Properties predicted by machine learning for possibly hypothetical materials (not first-principles results).

ML-HSE06 on a learned potential's paths run on CsTlHgF6 (P-4m2), F(i) migration, ion charge: -1, path: the easiest finished: migration barrier = 0.4 eV
ML-r²SCAN on a learned potential's paths run on half-Heusler LiInSi, v(In) migration, path: the easiest finished: migration barrier = 1.1 eV
ML-r²SCAN on a learned potential's paths run on Ca6Zn16Ir (Im-3m), Zn(i) migration, path: the easiest finished: migration barrier = 0.2 eV
ML-r²SCAN on a learned potential's paths run on K4Ga3Ge4P (Cm), Ga(i) migration, path: the easiest finished: migration barrier = 0.5 eV
ML-r²SCAN on a learned potential's paths run on BaSrCd2O2S2 (P3m1), v(S) migration, ion charge: 3, path: the easiest finished: migration barrier = 1.1 eV
ML-r²SCAN on a learned potential's paths run on NiPdGe (P4/nmm), Ge(i) migration, path: the easiest finished: migration barrier = 0.9 eV
ML-r²SCAN+rVV10 on a learned potential's paths run on Rb3Nb3Tl6Te4S8 (Cc), v(Tl) migration, ion charge: 1, path: the easiest finished: migration barrier = 0.4 eV
ML-r²SCAN on a learned potential's paths run on YbPdBN (I-4m2), Yb(i) migration, path: the easiest finished: migration barrier = 1.2 eV
ML-r²SCAN on a learned potential's paths run on Ca4IrO6 (R-3c), v(O) migration, path: the easiest finished: migration barrier = 1.2 eV
ML-r²SCAN+rVV10 on a learned potential's paths run on SiTeO5 (I-4), Te(i) migration, ion charge: 2, path: the easiest finished: migration barrier = 1.3 eV
ML-r²SCAN on a learned potential's paths run on Ra3Co(CN)3 (P63/m), v(N) migration, ion charge: -3, path: the easiest finished: migration barrier = 1.6 eV
ML-r²SCAN+rVV10 on a learned potential's paths run on In2GaSn3Se6S2 (I-42d), v(Se) migration, path: the easiest finished: migration barrier = 0.9 eV
ML-r²SCAN on a learned potential's paths run on FeMo2AlC2 (P63/mmc), v(Al) migration, path: the easiest finished: migration barrier = 0.7 eV
ML-r²SCAN on a learned potential's paths run on Sc7SiN8 (Fm-3m), N migration by the vacancy mechanism, path: the easiest finished: migration barrier = 3.4 eV
ML-r²SCAN on a learned potential's paths run on Ba3LiThF11 (Cmcm), v(Ba) migration, ion charge: 2, path: the easiest finished: migration barrier = 1.6 eV
ML-r²SCAN on a learned potential's paths run on chi-Fe5C2, v(C) migration, path: the easiest finished: migration barrier = 1.6 eV